Machine-learning estimates, not calculations

[ML-predicted HSE06] monoclinic Ga2O3, Ti–N defect pair (Ti_Ga–N_i) (remark: shallow levels aren't counted): charge-state transition level (3+/2+) referenced to the VBM = 0.72 eV
[surrogate HSE06] hexagonal La2O3 (P-3m1), Al–B defect pair (AlLa–BLa) (remark: shallow levels aren't counted): charge-state transition level (2+/1+) referenced to the VBM = 0.76 eV